{"compound": "amorphous SiO2/HfO2 with an oxide layer of 50% Nb and 50% P", "method": "ML-r2SCAN", "remark": "a learned potential made the glass; this method failed a lab check; the HfO2 is largely crystalline", "threshold voltage shift [V]": -0.383}
{"compound": "amorphous SiO2/HfO2 with an oxide layer of 75% Sr and 25% W", "method": "ML-r2SCAN", "remark": "a learned potential made the glass; this method failed a lab check; the HfO2 is largely crystalline", "threshold voltage shift [V]": -0.915}